Surrogate-model predictions

Q: What does ML-HSE06 give for the manganese-copper pair (Mn_i–Cu_i) in m-HfO2 (remark: shallow levels aren't counted)?
A: The transition level above valence band (+2/+1) is 3.22 eV.

Q: What does estimated HSE06 give for the nitrogen-zinc pair (N_i–Zn_Ga) in beta-Ga2O3 (remark: shallow levels aren't counted)?
A: The transition level above valence band (-1/-2) is 3.38 eV.

Task: estimate the ML-predicted HSE06 result for Au on C's site next to Mg on C's site in C (Fd-3m) (remark: shallow levels aren't counted).
Answer: transition level above valence band (+1/0) 0.92 eV

Task: estimate the ML-predicted HSE06 result for Sc on Al's site next to W on Al's site in zinc-blende AlAs (F-43m) (remark: shallow levels aren't counted).
Answer: transition level above valence band (0/-1) 1.89 eV

Q: What does ML-predicted HSE06 give for B on Si's site next to S on Si's site in diamond cubic Si (Fd-3m) (remark: shallow levels aren't counted)?
A: The transition level above valence band (+1/0) is 0.84 eV.

Q: What does ML-predicted HSE06 give for Ca on Zr's site next to Ga on O's site in monoclinic ZrO2 (P21/c) (remark: shallow levels aren't counted)?
A: The transition level above valence band (-3/-4) is 4.59 eV.

Q: What does surrogate HSE06 give for the potassium-phosphorus pair (K_i–P_Si) in 4H-SiC (remark: shallow levels aren't counted)?
A: The transition level above valence band (+2/0) is 2.77 eV.

Task: estimate the ML-estimated HSE06 result for the selenium-carbon pair (Se_O–C_O) in alpha-quartz SiO2 (P3_221) (remark: shallow levels aren't counted).
Answer: transition level above valence band (+1/0) 2.88 eV

Q: What does estimated HSE06 give for the rhenium-molybdenum pair (Re_W–Mo_W) in tungstenite (WS2) (P6_3/mmc) (remark: shallow levels aren't counted)?
A: The transition level above valence band (0/-1) is 1.51 eV.

Q: What does ML-predicted HSE06 give for P on Ga's site next to Si on Sb's site in zinc-blende GaSb (F-43m) (remark: shallow levels aren't counted)?
A: The transition level above valence band (+1/-1) is 0.64 eV.

Q: What does ML-HSE06 give for interstitial Cr next to interstitial H in h-BN (P63/mmc) (remark: shallow levels aren't counted)?
A: The transition level above valence band (0/-1) is 5.46 eV.

Q: What does ML-HSE06 give for the vacancy-scandium pair (V_O–Sc_Ge) in rutile GeO2 (P4_2/mnm) (remark: shallow levels aren't counted)?
A: The transition level above valence band (+1/-1) is 2.98 eV.